Estimates for ideal, clean interfaces

| Compound | Functional | Remark | Interfacial work of separation [J m⁻²] |
|---|---|---|---|
| P6₄22 TaSi₂(101̄0)/I4/mmm CaO₂(001) interface | ML-r2SCAN+rVV10 | this method failed a lab check: work of separation | 5.05 |